Source of all values: a machine-learned model estimating the named method's output, not calculations or measurements. Some random noise has been added.

Turning to interstitial Na next to interstitial S in 2H-MoS2 (P63/mmc), the ML-DFT-HSE06 association energy (> 0 is attractive) for neutral pair from neutral constituents amounts to 0.54 eV.
Within the ML-DFT-HSE06 approximation, the binding energy (positive means attraction) for neutral defects for a Ni_Si-Hᵢ pair in diamond cubic silicon takes the value about 1.8 eV.
According to ML-DFT-r2SCAN, the bulk-to-interface segregation energy for nitrogen at an interstitial site at the buried interface of ScPd2Ga-covered Si (001) (remark: an idealized interface) equals about -1.4 eV.
[ML-DFT-HSE06] The binding energy (positive if they attract) (between neutral defects) for a chromium-for-zinc substitution next to an iron-for-zinc substitution in wurtzite ZnO (P63mc, hexagonal) is about 0.8 eV.
According to ML-DFT-r2SCAN, the bulk-to-interface transfer energy (dopant energy at the best interface site minus that in the semiconductor) for a substitutional phosphorus atom at the boundary between Si (001) and a film of a-SiO2 (remark: an idealized interface; a learned potential made the glass) equals -1.32 eV.
ML-DFT-r2SCAN predicts the segregation energy per atom (most stable interface position minus a position inside the semiconductor) for one beryllium atom in place of a host Ge atom at the Mo (bcc)/Ge (001) interface (remark: an idealized interface) to be -1.0 eV.
Note that the ML-DFT-HSE06 capture energy (drop in energy on adding one neutral interstitial to the neutral cluster) for an extra zirconium atom between lattice sites attached to the dopant-decorated vacancy TeV in diamond-cubic Ge is 2.7 eV.
System: the ZrGe2/Ge (001) heterointerface hosting a single carbon atom replacing Ge (remark: an idealized interface); functional: ML-DFT-r2SCAN; interface segregation energy (referenced to the dopant inside the semiconductor, negative if the best interface site attracts it): about 0.2 eV.
For the Zn_i defect at the interface of Ge (001) with an overlayer of Ta5Si3 (remark: an idealized interface), the segregation energy per dopant atom expected from ML-DFT-r2SCAN is -2.9 eV.
Density functional theory with ML-DFT-HSE06 puts the binding energy (positive if they attract) (between neutral defects) for a Sb–Ru defect pair (Sb(S)–Ru(i)) in 2H-tungsten disulfide at 0.7 eV.
